Neural-network predictions for possibly hypothetical materials (not simulated directly).

At the ML-r²SCAN level, As in Rh at 800 K shows a GB segregation free energy of -0.84 eV.
According to ML-G0W0 with spin-orbit coupling, Sn₂Ag₃TaAs₆ (C2/m) has an estimated band gap Eg of 0.22 eV.
According to ML-r2SCAN+U, zinc metavanadate (C2/m) has an estimated band gap Eg of 2.69 eV.
At the ML-r²SCAN level, the (001) facet of Na₃GaS₃ (P2₁/c) (from the bulk band edges) shows an IP of 5.11 eV.
According to ML-r²SCAN, the (111) facet of GaPF₆ (Pbca) has an IP of 7.78 eV.
According to ML-r²SCAN, MgAl₂C₂ (P3m1) has a hole effective mass of 0.91 m_e.
At the ML-r2SCAN+rVV10 with HSE06 band edges level, platinum (001) on lanthanum gallate (010) shows an electron barrier height of 3.30 eV.
According to ML-r²SCAN, InGa₃As₂P₂ (I4̄2m) (temperature: 300) has an average lattice thermal conductivity κL at room temperature without isotope scattering (Boltzmann transport equation, r2SCAN) of 30.4 W/m·K.
According to ML-r2SCAN and r2SCAN+rVV10, Ba₂MgBi₂ (Cmc2₁) has a static relative permittivity of 16.7.
According to ML-r2SCAN+rVV10, the (110) facet of Tl₂PdCl₆ (Fm3̄m) has a surface energy per unit area of 0.24 J/m2.
According to ML-r2SCAN with HSE06 band edges, a V_Nd center in PrNdO₃ (Pnma) (growth conditions most conducive to defect formation) (remark: further charges may be stable) has an E_form (EF at midgap) of -0.10 eV.
According to ML-r²SCAN, SbBO₄ (I4₁/amd) has a hole effective mass of 2.08 m_e.
According to ML-r2SCAN with HSE06's shift, a-Ga₀.₆₂Hf₀.₃₈O₁.₁₇N₀.₃₅ (remark: a learned potential made the glass; this method failed a lab check) has an estimated Tauc gap energy ET of 3.65 eV.
At the ML-r²SCAN level, La₇PN₅ (Cmcm) shows a bulk modulus B0 of 94 GPa.
At the ML-r²SCAN level, In₄ZrS₈ (R3m) shows a high-frequency dielectric constant of 7.09.
According to ML-r2SCAN+rVV10, CuIn₃P₂Te₂ (P4̄m2) (evaluated at temperature T = 300 K) has a monoisotopic lattice thermal conductivity of 11.0 W/m·K.
At the ML-HSE06 + SOC level, In0.1875Ga0.8125As0.4375P0.5625/Al0.5625Ga0.4375As on GaAs(001) (remark: this method failed a lab check) shows a VBO (In₀.₁₈₇₅Ga₀.₈₁₂₅As₀.₄₃₇₅P₀.₅₆₂₅ relative to Al₀.₅₆₂₅Ga₀.₄₃₇₅As) of 0.10 eV.
At the ML-r2SCAN+rVV10 with HSE06 band edges level, the rhodium (100)/1L bismuth telluride junction (remark: this method failed a lab check) shows an electron barrier height of -0.51 eV.
According to an ML model of the study of a defect (r2SCAN, against HSE06's band edges), interstitial H in TeO2 (P212121) (remark: further charges may be stable) has a formation energy of the defect with the Fermi level at mid-gap, under growth conditions that favour it of 0.55 eV.
At the ML-r²SCAN level, amorphous SiO2/HfO2 with an oxide layer of 75% La and 25% Bi (remark: a learned potential made the glass; this method failed a lab check; the HfO2 is largely crystalline) shows a threshold voltage shift of -0.710 V.
According to ML-r²SCAN, Cr₄MnCd (P4₃) has an unscreened plasma frequency of 2.33 eV.
At the ML-r²SCAN level, Al₃Ca in contact with a-ZrO₂, interfacial oxygen 7 nm⁻² (remark: a learned potential made the glass) shows an unrelaxed work of adhesion of 3.10 J/m2.
According to ML-r2SCAN+rVV10 with HSE06 band edges, lead (111) on lanthanum oxychloride (001) has an electron barrier height of 1.47 eV.
According to ML-r²SCAN, NNi₅ (Cmmm) has a bulk modulus B0 of 216 GPa.
At the ML-r²SCAN level, C7H10N6O8S (P21) (at 300 K) shows a monoisotopic lattice thermal conductivity of 1.32 W/m·K.
According to ML-r²SCAN, a single tin impurity atom in fcc copper has a heat of solution with respect to the pure elemental solute of 0.53 eV.
At the ML-r2SCAN+rVV10 level, P4/mmm FePd(100) on P42/mmc PtS(110) (remark: this method failed a lab check) shows an ideal work of separation of 2.61 J/m2.
According to ML-HSE06, NaFe₃(SO₄)₂(OH)₆ (C2/c) has a high-frequency dielectric constant of 3.15.
According to ML-r2SCAN+rVV10 with HSE06 band edges, gold (001) on aluminum fluoride (011̄2) has an electron barrier height of 2.23 eV.
At the ML-r2SCAN with HSE06 band edges level, V₃Rh on silicon (001) (remark: this method failed a lab check) shows an electron barrier height of 0.54 eV.
According to ML-r2SCAN on a learned potential's paths, migration of the Sc interstitial in ScInN₂ (Pmc2₁) (ion charge: 3, path: the easiest) has an activation energy for migration of 1.56 eV.
At the ML-r2SCAN+U level, SrMo₄O₁₂ (Pm) shows an estimated band gap Eg of 0.00 eV.